Machine-learning estimates, not calculations

F-43m InAs(100)/P3_121 Te(10-10) by ML-estimated r²SCAN+rVV10 -> work of separation W_sep 0.6 J/m^2
R-3c GaF3(10-14)/P3_121 GeO2(01-11) by ML-estimated r²SCAN+rVV10 -> work of separation W_sep 1.4 J/m^2
P4/mmm MnGa(001)/P6_3/mmc Nb4AlC3(0001) by ML-estimated r²SCAN+rVV10 -> work of separation W_sep 4.3 J/m^2
P6_3/mmc Os(10-11)/P6/mmm YB2(10-11) by ML-estimated r²SCAN+rVV10 -> work of separation W_sep 4.1 J/m^2